Estimated by a model fitted to DFT

Calculations on diffusion of the In_Si-V_Si complex in 4H-SiC in P63mc, No. 186 (singly negative) with ML-estimated DFT-r2SCAN yield a migration barrier of 4.86 eV.